GaC3N5 in P2/m, at 300 K; ML-r2SCAN meta-GGA; isotopically pure κ_ph: 4.8 W/mK
rhombohedral CdGa₄Sb₄S in R3m, #160; ML-r2SCAN meta-GGA; isotopically pure average lattice thermal conductivity at 300 K (r2SCAN, BTE): 13.0 W/mK
rhombohedral NiZn(WO₄)₂ in R3̄, #148, evaluated at temperature T = 300 K; ML-r2SCAN meta-GGA; isotopically pure κ_ph: 3.7 W/mK
tetragonal Rb₃PdH₅ in P4/mbm, #127, temperature: 300; ML-r²SCAN+rVV10; isotopically pure average lattice thermal conductivity at 300 K (r2SCAN, BTE): 0.89 W/mK
monoclinic Sr₂ZnN₂ in C2/m, #12, evaluated at temperature T = 300 K; ML-r2SCAN meta-GGA; isotopically pure κ_ph: 5.1 W/mK
orthorhombic Rb₅SnBi₂Sb in Ima2, #46, temperature: 300; ML-r²SCAN+rVV10; isotopically pure average lattice thermal conductivity at 300 K (r2SCAN, BTE): 0.275 W/mK
orthorhombic Be₂Al₂O₅ in C222₁, #20, evaluated at temperature T = 300 K; ML-r2SCAN meta-GGA; isotopically pure κ_ph: 32.0 W/mK
CdAlAsS in Pca21, temperature: 300; ML-r2SCAN meta-GGA; isotopically pure average lattice thermal conductivity at 300 K (r2SCAN, BTE): 8.1 W/mK
Zn3MoN4 in Pmn21, at 300 K; ML-r2SCAN meta-GGA; isotopically pure κ_ph: 34 W/mK
La2SrMnO6 in C2, at 300 K; ML-r²SCAN+U; isotopically pure κ_ph: 3.4 W/mK
Al4In6O15 in R3; ML-r2SCAN meta-GGA; isotopically pure average lattice thermal conductivity at 300 K (r2SCAN, BTE): 6.3 W/mK
triclinic LiBa₂ReN₄ in P1̄, #2, evaluated at temperature T = 300 K; ML-r2SCAN meta-GGA; isotopically pure κ_ph: 2.31 W/mK
monoclinic C₁₂H₁₂CoS in C2, #5; ML-r2SCAN meta-GGA; isotopically pure average lattice thermal conductivity at 300 K (r2SCAN, BTE): 1.83 W/mK
rhombohedral K₇Dy₇CrSbS₁₇ in R3̄m, #166, evaluated at temperature T = 300 K; ML-r²SCAN+rVV10; isotopically pure κ_ph: 2.15 W/mK
orthorhombic Ta₂Be₃Se₈ in Pbam, #55, evaluated at temperature T = 300 K; ML-r2SCAN meta-GGA; isotopically pure κ_ph: 9.1 W/mK
RbMgBO3 in P2, temperature: 300; ML-r2SCAN meta-GGA; isotopically pure average lattice thermal conductivity at 300 K (r2SCAN, BTE): 1.93 W/mK